Estimates for ideal, clean interfaces

| Compound | Theory | Remark | Interfacial work of separation [J m⁻²] |
|---|---|---|---|
| P4/mmm FeNi(001) on Pnma Nb2C(100) | ML-predicted r2SCAN+rVV10 | - | 3.59 |
| Mo(110)/N-terminated Ta2N(−12−11) | ML-predicted r2SCAN+rVV10 | this method has passed no lab check, and failed one on pairs that react | 4.35 |
| bcc Nb(110) grown on orthorhombic ThS2(100) | ML-predicted r2SCAN+rVV10 | this method failed a lab check: work of separation | 2.27 |
| W(110)/4H-structured SiC(10−10) | ML-predicted r2SCAN+rVV10 | this method failed its lab check | 3.87 |
| Pm-3m RuAl(111) on Cmcm TiSi2(021) | ML-predicted r2SCAN+rVV10 | - | 4.91 |
| P-3m1 Ta2C(10-10) on Pm-3m FeNi3(100) | ML-predicted r2SCAN+rVV10 | - | 5.7 |
| α-Pa(101) grown on tetragonal CuAu(110) | ML-predicted r2SCAN+rVV10 | - | 3.57 |
| Fd-3m ScNi2(111) on Fm-3m Co2MnSn(111) | ML-predicted r2SCAN+rVV10 | - | 4.31 |
| orthorhombic PtSi(011) grown on tetragonal Ta2Se(001) | ML-predicted r2SCAN+rVV10 | - | 0.71 |
| trigonal TiTe2(0001) grown on hexagonal TiSe(10-10) | ML-predicted r2SCAN+rVV10 | - | 0.38 |
| fcc Pt(111) grown on trigonal SrGeTeO6(0001) | ML-predicted r2SCAN+rVV10 | this method failed a lab check: work of separation | 0.66 |
| rhombohedral PrAlO3(10-14) grown on chalcopyrite CuBS2(101) | ML-predicted r2SCAN+rVV10 | - | 0.79 |
| cubic Ni3Ge(110) grown on hexagonal Pt2Ge(10-10) | ML-predicted r2SCAN+rVV10 | - | 3.87 |
| cubic ZrRu(110) grown on tetragonal Sn(100) | ML-predicted r2SCAN+rVV10 | - | 2.61 |
| hexagonal Nb2GaC(0001) grown on hexagonal Zr(10-11) | ML-predicted r2SCAN+rVV10 | - | 4.27 |
| tetragonal Mn2Au(001) grown on cubic CsPbF3(100) | ML-predicted r2SCAN+rVV10 | this method failed a lab check: work of separation | 1.08 |
| tetragonal Hf3Si2(110) grown on cubic ScPtSb(110) | ML-predicted r2SCAN+rVV10 | this method failed a lab check: work of separation | 3.04 |
| tetragonal AgLaOS(001) grown on tetragonal Bi2OS2(001) | ML-predicted r2SCAN+rVV10 | - | 1.1 |
| tetragonal CoPt(100) grown on rhombohedral NiTiO3(0001) | ML-predicted r2SCAN+rVV10 | this method failed a lab check: work of separation | 1.48 |
| TiAl(101)/HfSi2(101) | ML-predicted r2SCAN+rVV10 | this method has passed no lab check, and failed one on pairs that react | 3.08 |
| Fd-3m CoCr2O4(100) on Pnma CuSbS2(001) | ML-predicted r2SCAN+rVV10 | - | 1.14 |
| fcc Cu(111) grown on rhombohedral IrF3(01-12) | ML-predicted r2SCAN+rVV10 | this method failed a lab check: work of separation | 1.56 |
| rutile IrO2(110) grown on tetragonal Ti4O5(100) | ML-predicted r2SCAN+rVV10 | - | 5.05 |
| Fm-3m Co2MnAl(100) on P21/c Pt5Se4(001) | ML-predicted r2SCAN+rVV10 | - | 2.74 |
| hexagonal PtSb(10-10) grown on cubic ScPd3(110) | ML-predicted r2SCAN+rVV10 | - | 3.08 |
| Al(001)/ZnAl2O4(001) | ML-predicted r2SCAN+rVV10 | this method failed a lab check: a work of adhesion's change between two substrates | 1.26 |
| tetragonal NbAs(101) grown on NaTl-type LiGa(110) | ML-predicted r2SCAN+rVV10 | - | 2.01 |
| orthorhombic V2B3(010) grown on tetragonal ZnGeAs2(100) | ML-predicted r2SCAN+rVV10 | this method failed a lab check: work of separation | 2.79 |
| cubic Pd3Sn(100) grown on rock-salt MgO(100) | ML-predicted r2SCAN+rVV10 | this method failed a lab check: work of separation | 1.41 |
| P4132 Ta3Al2C(110) on Pca21 HfO2(110) | ML-predicted r2SCAN+rVV10 | this method failed a lab check: work of separation | 2.51 |
| Y(0001) on Ga2O3(0001) (corundum structure) | ML-predicted r2SCAN+rVV10 | this method failed a lab check: a work of adhesion's change between two substrates | 3.01 |
| Cmcm YSi(001) on P42/mnm NiF2(100) | ML-predicted r2SCAN+rVV10 | this method failed a lab check: work of separation | 1.04 |